- YRh5/O-terminated diamond(111) contact: ML-r²SCAN interface energy per unit area -3.12 J/m2
- rhombohedral NaZr8TaC8Bi2 (R-3m), neutral Ta-site vacancy, Ta-rich limit: ML-r²SCAN E_form 4.76 eV
- InW/a-Al2O3 stack: ML-r²SCAN (remark: a learned potential made the glass) W_sep (unrelaxed) 0.50 J/m2
- Re(0001) on MgTiO3(10−14) (ilmenite structure): ML-r2SCAN+rVV10 (remark: this method failed a lab check) ideal work of separation (W_sep) 1.40 J/m2
- orthorhombic MgAgTePO6 (Pmm2): ML-r²SCAN (remark: without LO-TO splitting) highest Γ-point phonon frequency 1100 cm⁻¹
- Ca(001) deposited on TiB(210) (FeB type): ML-r2SCAN+rVV10 (remark: this method failed a lab check) ideal work of separation (W_sep) 1.84 J/m2
- CsK3Tc4O16 (Pbcn): ML-r2SCAN+rVV10 effective hole mass 18.5 m_0
- a-NbScO4/4H-SiC interface: ML-r2SCAN with hybrid band edges (remark: a learned potential made the glass; this method failed a lab check) conduction band offset (NbScO4 minus 4H-SiC) -0.12 eV
- Nb2SnPSe2I3 (I41/a): ML-HSE predicted E_gap 0.94 eV
- tetragonal PbSn4O10 (P42/mnm): ML-HSE predicted E_gap 2.09 eV
- Zr3Cu/a-Al2O3 stack, with 2 O/nm² at the interface: ML-r²SCAN (remark: a learned potential made the glass; this method failed a lab check) effective work function (EWF) 3.71 eV
- hexagonal Ti3AlFe2Ru4O20 (P-6m2): ML-r2SCAN+U predicted E_gap 0.16 eV